| Compound | Theory | Remark | Work of separation [J m-2] |
|---|---|---|---|
| cubic NaCl (100) deposited on orthorhombic Ba5Sb4 (001) | ML-r2SCAN+rVV10 | this method failed a lab check | 0.3 |
| cubic NiAl (110) deposited on tetragonal CuAl2 (110) | ML-r2SCAN+rVV10 | this method failed a lab check | 2.8 |
| cubic CoAl (110) deposited on hexagonal TiB2 (10-12) | ML-r2SCAN+rVV10 | this method failed a lab check | 3.8 |
| P-4m2 InGaAs2(112) [zincblende (110)] on I4/mmm Ba2ZnN2(110) | ML-r2SCAN+rVV10 | this method failed a lab check | 1.0 |
| tetragonal Mo3B2 (110) deposited on δ-UO3 (110) | ML-r2SCAN+rVV10 | this method failed a lab check | 2.5 |
| cubic CaS (100) deposited on orthorhombic PtO2 (110) | ML-r2SCAN+rVV10 | this method failed a lab check | 1.3 |
| rocksaline MgMoN2 (0001) deposited on α-Pt2Si (101), fit 3 | ML-r2SCAN+rVV10 | this method failed a lab check | 2.5 |
| I4/mmm TiGa3(001) on Fm-3m ZrB12(100) | ML-r2SCAN+rVV10 | this method failed a lab check | 3.5 |
| hexagonal YGa2 (10-11) deposited on hexagonal CaAgP (10-10) | ML-r2SCAN+rVV10 | this method failed a lab check | 1.8 |
| orthorhombic Si2N2O (110) deposited on orthorhombic Au2O3 (010) | ML-r2SCAN+rVV10 | this method failed a lab check | 2.6 |
| cubic NdSe (100) deposited on marcasite-type CuSe2 (101) | ML-r2SCAN+rVV10 | this method failed a lab check | 2.1 |
| D022 NbGa3 (112) deposited on orthorhombic Ca2Si (100) | ML-r2SCAN+rVV10 | this method failed a lab check | 1.5 |
| hexagonal GaS (0001) deposited on tetragonal Pb2ZrTiO6 (100) [perovskite (110)], fit 2 | ML-r2SCAN+rVV10 | this method failed a lab check | 0.3 |
| cubic Co2MnSi (111) deposited on hexagonal CdSe (11-20) | ML-r2SCAN+rVV10 | this method failed a lab check | 1.9 |
| fluorite-type NiSi2 (111) deposited on cubic ErAuSn (110) | ML-r2SCAN+rVV10 | this method failed a lab check | 2.0 |
| tetragonal BiOI (001) deposited on X1-La2SiO5 (100) | ML-r2SCAN+rVV10 | this method failed a lab check | 0.3 |
| C2/m TaAs2(20-1) on C2/m Hf2Te(001) | ML-r2SCAN+rVV10 | this method failed a lab check | 1.5 |
| monoclinic B2O3 (100) deposited on tetragonal LaCuOSe (100) | ML-r2SCAN+rVV10 | this method failed a lab check | 0.6 |
| β-Ta2N (10-10) deposited on rhombohedral MgAl2Se4 (0001), fit 2 | ML-r2SCAN+rVV10 | this method failed a lab check | 0.9 |
| fcc Ag (100) deposited on cubic K2O (110) | ML-r2SCAN+rVV10 | this method failed a lab check | 0.7 |
| rutile IrO2 (110) deposited on hexagonal MoSe2 (0001), fit 2 | ML-r2SCAN+rVV10 | this method failed a lab check | 0.5 |
| orthorhombic ZrSi (010) deposited on monoclinic CuAl (10-1) | ML-r2SCAN+rVV10 | this method failed a lab check | 2.6 |
| cubic ZrN (100) deposited on monoclinic CuNbO3 (110) | ML-r2SCAN+rVV10 | this method failed a lab check | 1.9 |
| wurtz-stannite Cu2MgSiS4 (010) deposited on trigonal SrMg2N2 (0001), fit 2 | ML-r2SCAN+rVV10 | this method failed a lab check | 0.7 |